# Approximate values from a learned model for materials that may not exist (not calculations)

[ML-r2SCAN with HSE06 band edges] NbCr2 on AlGaAs2(001) (remark: this method failed a lab check): Schottky barrier Φ_n = 0.87 eV
[ML-r2SCAN with HSE06 band edges] Ge (111)–Au3Cu interface (remark: this method failed a lab check): Schottky barrier Φ_n = 0.69 eV
[ML-DFT (r2SCAN)] scandium pyrosilicate [C2/m, No. 12]: conduction-band effective mass = 2.36 m_0
[ML-hybrid DFT (HSE06)] zinc tin trioxide [R-3, No. 148], iron substitutional on tin (remark: further charges may be stable): (0/−) charge transition level above the VBM = 1.53 eV
[ML-DFT (r2SCAN)] Pt3Mg [Pm-3m], neutral Mg vacancy, Mg-rich: E_form = 3.38 eV
[ML-hybrid DFT (HSE06)] SrZnB2O5 [C2]: high-frequency dielectric constant = 2.77
[ML-r2SCAN+rVV10 with HSE06 band edges] NaBr·2H2O [P21/c, No. 14], interstitial hydrogen, at the chemical potential limit most favorable to the defect (remark: further charges may be stable): E_form (E_F at midgap) = 1.53 eV
[ML-r2SCAN+rVV10] AgCsMnS2 [Cccm, No. 66], (010) surface: γ_surf = 0.35 J m⁻²
[ML-DFT (r2SCAN)] Ni3P4PdSr2 [P-4m2, No. 115]: shear modulus = 57 GPa
[ML-hybrid DFT (HSE06)] O6PbSiTi [Cc, No. 9]: high-frequency dielectric constant = 4.70
[ML-hybrid DFT (HSE06)] Al8As7P [F-43m, No. 216], interstitial phosphorus (remark: further charges may be stable): (+/0) charge transition level above the VBM = 0.84 eV
[ML-hybrid DFT (HSE06)] GeN2O4Pr2Si [P-1, No. 2] (remark: 4f levels left out): estimated bandgap energy = 4.81 eV